According to ML-r2SCAN, quasi-harmonic to first order, Fr2Rb3Sr5Sb5 (space group Ccce) has a mean linear thermal expansion at 300 K by r2SCAN of 20.7 10⁻⁶/K.

According to ML-r²SCAN, Al2BiAs (space group I-42d) has a bulk modulus of 59 GPa.